Properties predicted by machine learning (not first-principles results):

[ML-r2SCAN] ZnGa₂Ni₃PRh (P4/mmm): electrical resistivity at 300 K = 21.4 μΩ-cm
[ML-r2SCAN] TaZr₈N₉ (I4/mmm): electrical resistivity at 300 K = 24.7 μΩ-cm
[ML-r2SCAN] Ga₃Al₂PuSr₃Ge₅ (F4̄3m): electrical resistivity at 300 K = 105 μΩ-cm
[ML-r2SCAN] AuY₂ (Fm3̄m): electrical resistivity at 300 K = 80 μΩ-cm
[ML-PBEsol] YLaSeS (R3m): electrical resistivity at 300 K = 28.4 μΩ-cm
[ML-PBEsol with spin–orbit coupling] MnZrHfLaAs₂P₂ (I4mm): electrical resistivity at 300 K = 52 μΩ-cm
[ML-PBEsol] Hf₇H₁₄IrO₁₀ (I4₁/amd): electrical resistivity at 300 K = 44.8 μΩ-cm
[ML-r2SCAN] AlCuGa (P-62c): electrical resistivity at 300 K = 11.1 μΩ-cm
[ML-PBEsol] Ge5Se4S (R-3m): electrical resistivity at 300 K = 65 μΩ-cm
[ML-PBEsol] ScTi2B4Ir4Ru3 (I4/mmm): electrical resistivity at 300 K = 24.7 μΩ-cm
[ML-r2SCAN] Rh₈Pd₃Mo₉Ta₄ (Pc): electrical resistivity at 300 K = 44.0 μΩ-cm
[ML-PBEsol with spin–orbit coupling] CoSc₄Ge₈ (Pmm2): electrical resistivity at 300 K = 36.9 μΩ-cm
[ML-r2SCAN] Pd₂SrP₂ (I4/mmm): electrical resistivity at 300 K = 22.9 μΩ-cm
[ML-r2SCAN] Pt₃Tc (Pm3̄m): electrical resistivity at 300 K = 23.7 μΩ-cm
[ML-r2SCAN] InGe3Bi2Mo3 (P63/mmc): electrical resistivity at 300 K = 106 μΩ-cm
[ML-r2SCAN] Ti5SiPt3C2 (P63/mcm): electrical resistivity at 300 K = 80 μΩ-cm